Li₂Te (space group Pbcm); ML-HSE06 hybrid DFT; estimated Eg 3.27 eV
Li₂S (space group Cmcm); ML-GW (G₀W₀@r2SCAN); estimated Eg 5.69 eV
GeS₆SiSn (space group P1); ML-GW (G₀W₀@r2SCAN); estimated Eg 3.46 eV
AuLiS (space group Fddd); ML-HSE06 with spin-orbit coupling; estimated Eg 2.20 eV
InNa₂S₄Sc (space group R3̄m); ML-DD-RSH-CAM with spin-orbit coupling; estimated Eg 3.22 eV
SrSi2Ge2 (space group Cmcm); ML-HSE06 hybrid DFT; estimated Eg 0.00 eV
Au₃Ge₂In₃Pt₂Zr₅ (space group Imm2); ML-HSEsol; estimated Eg 0.68 eV
K₂Sb(SO₄)₂·2H₂O (space group P1̄); ML-HSE06 hybrid DFT; estimated Eg 4.55 eV
Cl₁₅CrFr₅LiSb₂ (space group P6₃/mmc); ML-HSE06 hybrid DFT; estimated Eg 2.68 eV
BiF₂FeMn₂N₄ (space group Cm); ML-HSE06 hybrid DFT; estimated Eg 0.17 eV
BaHfSi2O7 (space group C2); ML-HSE06 hybrid DFT; estimated Eg 6.54 eV
AlLiNiO₃ (space group Cmc2₁); ML-HSE06 hybrid DFT; estimated Eg 4.50 eV